Estimated by a model fitted to DFT

- Pna21 CdP2(100) on R-3c Ga2O3(01-12): surrogate r2SCAN+rVV10 work of separation 1.06 J/m²
- R-3c AlF3(10-11) on P3121 Se(10-10): surrogate r2SCAN+rVV10 work of separation 0.19 J/m²
- cubic CuCl(110) on cubic NaCl(110): surrogate r2SCAN+rVV10 work of separation 0.56 J/m²
- cubic RhSi(100) on triclinic HfZrO₄(001) [baddeleyite (001)]: surrogate r2SCAN+rVV10 (remark: this method failed a lab check: work of separation) work of separation 1.17 J/m²
- cubic Ni₃Ge(111) on cubic GeTe(111): surrogate r2SCAN+rVV10 (remark: this method failed a lab check: work of separation) work of separation 1.55 J/m²
- Chevrel-phase Mo₃Te₄(101̄1) on cubic NbC(100): surrogate r2SCAN+rVV10 work of separation 0.86 J/m²
- Fm-3m Pd(100) on R-3m NaYS2(10-14): surrogate r2SCAN+rVV10 (remark: this method failed a lab check: work of separation) work of separation 1.62 J/m²
- cubic NdB₆(111) on hexagonal AlB₂(0001): surrogate r2SCAN+rVV10 work of separation 2.43 J/m²
- P63/mmc BN(0001) on Pnma ScAlO3(110): surrogate r2SCAN+rVV10 work of separation 0.45 J/m²
- Fm-3m SrO(100) on I41/a CaMoO4(001): surrogate r2SCAN+rVV10 work of separation 0.72 J/m²
- hexagonal Re(101̄1) on cubic Si(100): surrogate r2SCAN+rVV10 (remark: this method failed a lab check: work of separation) work of separation 4.36 J/m²
- hexagonal NbN(101̄1) on monoclinic Ni₅Ge₃(110): surrogate r2SCAN+rVV10 work of separation 3.46 J/m²
- Fd-3m LuIr2(110) on R-3 MgPdF6(01-12): surrogate r2SCAN+rVV10 (remark: this method failed a lab check: work of separation) work of separation 5.49 J/m²
- rhombohedral KNdTe₂(0001) on hexagonal ZnS(0001)A: surrogate r2SCAN+rVV10 work of separation 0.37 J/m²
- hexagonal Ti₂AlC(0001) on hexagonal Hf₅Ge₃(101̄0): surrogate r2SCAN+rVV10 work of separation 4.17 J/m²
- cubic Cu₃NbSe₄(100) on orthorhombic SrHfO₃(101): surrogate r2SCAN+rVV10 work of separation 1.04 J/m²